* LiPaO3 [R-3]: ML-r2SCAN B0 76 GPa
* BaAl2Ga3P5 [R3]: ML-r2SCAN (remark: without LO-TO splitting) top zone-centre optical mode 417 cm^-1